ML estimates (not simulated directly).

compound; space group; method; electronic part of the relative permittivity (εel)
Li2ZnGeO4 (lithium zinc germanate); #2; ML-r2SCAN+U; 3.0
TlO; I-42d; ML-r2SCAN meta-GGA; 7.1